Approximate values from a learned model (not simulated directly)

When monoclinic C10H10BaO8S2 [No. 15] is calculated with ML-r2SCAN+rVV10, the B_0 is 25.4 GPa. When the (110) surface of BeB2O4 [I-42d] is calculated with ML-r²SCAN, the IP is 8.08 eV.